A fitted model's guesses.

[ML-r2SCAN+rVV10] tetragonal barium tantalum technetium arsenide (BaTa₁₆Tc₆As₄) [P4/mmm, No. 123]: incompressibility = 136 GPa